# Surrogate-model predictions (not simulated directly)

Crystal  Symmetry  Case  Functional  Remark  ε(+1/0) − Ev [eV]
Na₂CaSi  No. 216  Siᵢ center  ML-r²SCAN with HSE06 band edges  further charges may be stable  0.56
Sr₃P₁₄  No. 14  N_{P} center  ML-HSE06 hybrid DFT  further charges may be stable  0.29